| compound | method | remark | valence offset (film less substrate) [eV] |
|---|---|---|---|
| ZrO2(110) [P2_1/c]/SnO2(100) [P4_2/mnm] heterojunction | ML-r2SCAN+rVV10 with HSE06 band edges | - | 0.63 |
| Ta2O5(110) [C2/c]/FeSi(100) [P2_13] heterojunction | ML-r2SCAN+rVV10 with HSE06 band edges | - | -2.73 |
| WSe2(0001) [P6_3/mmc]/SiSe2(010) [Ibam] heterojunction | ML-r2SCAN+rVV10 with HSE06 band edges | - | 1.24 |
| NaCl(110) [Fm-3m]/Ca2SiO4(100) [Pnma] heterojunction | ML-r2SCAN+rVV10 with HSE06 band edges | - | -0.69 |
| AgAlO2(11-20) [P6_3/mmc]/InGaN2(100) [Pmc2_1] [wurtzite (11-20)] heterojunction | ML-r2SCAN+rVV10 with HSE06 band edges | - | -0.68 |
| MnF2(100) [P4_2/mnm]/Bi2GeO5(110) [Cmc2_1] heterojunction | ML-r2SCAN+rVV10 with HSE06 band edges | - | 0.42 |
| CsO(011) [Immm]/V2O5(001) [P2_1/m] heterojunction | ML-r2SCAN+rVV10 with HSE06 band edges | - | 1.79 |
| BiCuS2(001) [Pnma]/BaS3(001) [P-42_1m] heterojunction | ML-r2SCAN+rVV10 with HSE06 band edges | - | 0.60 |
| Pr2O3(01-11) [P-3m1]/As2O5(101) [P2_12_12_1] heterojunction | ML-r2SCAN+rVV10 with HSE06 band edges | 4f levels left out | 1.43 |
| ScVO4(101) [I4_1/amd]/BaMg2As2(0001) [P-3m1] heterojunction | ML-r2SCAN+rVV10 with HSE06 band edges | - | -3.77 |
| KF(100) [Fm-3m]/K2PtCl6(111) [Fm-3m] heterojunction | ML-r2SCAN+rVV10 with HSE06 band edges | - | -0.54 |
| Rb2S(111) [Fm-3m]/BaSe3(100) [P-42_1m] heterojunction | ML-r2SCAN+rVV10 with HSE06 band edges | - | 1.04 |
| Pnma SrZnO2(101) on P63mc ZnO(10-10) | ML-r2SCAN+rVV10 with HSE06 band edges | - | 0.16 |
| CdZnTe2(100) [P-4m2] [zincblende (110)]/CaZn2As2(0001) [P-3m1] heterojunction | ML-r2SCAN+rVV10 with HSE06 band edges | - | -0.60 |
| I4/mcm SrS2(112) on F-43m SiGe(110) | ML-r2SCAN+rVV10 with HSE06 band edges | - | -1.02 |
| Si3Ge(110) [P-4m2] [diamond structure (100)]/NaHoS2(10-14) [R-3m] heterojunction | ML-r2SCAN+rVV10 with HSE06 band edges | 4f levels left out | 2.10 |